Surrogate-model predictions

According to ML-predicted r²SCAN+rVV10, Pnma NiGe(101) on Im-3m K(110) has a work of interfacial separation of 1.19 J/m2.
According to ML-predicted r²SCAN+rVV10, a tetragonal Mo$_{2}$N (100)/tetragonal PrOCl (001) junction (remark: this method failed a lab check: work of separation) has a work of interfacial separation of 0.69 J/m2.
At the ML-predicted r²SCAN+rVV10 level, a TiO$_{2}$ (101) [P4$_{2}$/mnm]/tetragonal MgH$_{2}$ (101) junction shows a work of interfacial separation of 2.2 J/m2.
At the ML-predicted r²SCAN+rVV10 level, a NiAl (110)/N-terminated antiperovskite-type Ti$_{3}$AlN (001) stack (remark: this method has passed no lab check, and failed one on pairs that react) shows a work of separation (WoS) of 2.69 J/m2.
At the ML-predicted r²SCAN+rVV10 level, a hexagonal Tc (0001)/cubic YPt$_{3}$ (111) junction shows a work of interfacial separation of 4.03 J/m2.
At the ML-predicted r²SCAN+rVV10 level, an orthorhombic NbB (001)/trigonal Te (10-10) junction (remark: this method failed a lab check: work of separation) shows a work of interfacial separation of 2.24 J/m2.
At the ML-predicted r²SCAN+rVV10 level, a cubic perovskite KTaO$_{3}$ (100)/tetragonal Ga$_{2}$AsP (001) [zincblende (100)] junction shows a work of interfacial separation of 0.97 J/m2.
At the ML-predicted r²SCAN+rVV10 level, Fm-3m Pt(110) on P63mc CdS(11-20) (remark: this method failed a lab check: work of separation) shows a work of interfacial separation of 1.94 J/m2.
At the ML-predicted r²SCAN+rVV10 level, a Ca (111)/B-terminated aluminium diboride-type ScB$_{2}$ (11−21) stack (remark: this method has passed no lab check, and failed one on pairs that react) shows a work of separation (WoS) of 2.64 J/m2.
At the ML-predicted r²SCAN+rVV10 level, a tetragonal Ta$_{2}$Se (001)/orthorhombic SrSn (010) junction shows a work of interfacial separation of 0.7 J/m2.
According to ML-predicted r²SCAN+rVV10, I4/m Nb5Te4(110) on R-3m Bi4Se3(0001) has a work of interfacial separation of 0.39 J/m2.
According to ML-predicted r²SCAN+rVV10, a hexagonal Tm (10-10)/tetragonal Ni$_{3}$P (110) junction has a work of interfacial separation of 3.63 J/m2.
At the ML-predicted r²SCAN+rVV10 level, a CsCl-type TiTc (110)/orthorhombic In$_{4}$Te$_{3}$ (010) junction (remark: this method failed a lab check: work of separation) shows a work of interfacial separation of 1.31 J/m2.
At the ML-predicted r²SCAN+rVV10 level, an A15 Nb$_{3}$Te (111)/hexagonal MnTe (0001) junction (remark: this method failed a lab check: work of separation) shows a work of interfacial separation of 1.83 J/m2.
According to ML-predicted r²SCAN+rVV10, a γ-Ni (100)/B1 KF (100) junction (remark: this method failed a lab check: work of separation) has a work of interfacial separation of 0.37 J/m2.
At the ML-predicted r²SCAN+rVV10 level, a tetragonal FePt (001)/cubic Nb$_{3}$Sn (100) junction shows a work of interfacial separation of 4.39 J/m2.